# Predictions of a model fitted to DFT for known or invented materials (not first-principles results)

formula & method & remark & Young's modulus [GPa] \\
\hline
amorphous indium germanium tungsten oxide (Ge/(In+Ge+W) = 0.35, W/(In+Ge+W) = 0.12) & ML-r2SCAN+rVV10 & a learned potential made the glass & 84 \\
amorphous lead hafnium oxide (Hf/(Pb+Hf) = 0.1) & ML-r2SCAN+rVV10 & a learned potential made the glass & 33.7 \\
amorphous La74Ta14Zr12 oxide & ML-r2SCAN+rVV10 & a learned potential made the glass & 87 \\
amorphous Si63N37 oxynitride with 31% N & ML-r2SCAN+rVV10 & a learned potential made the glass & 126 \\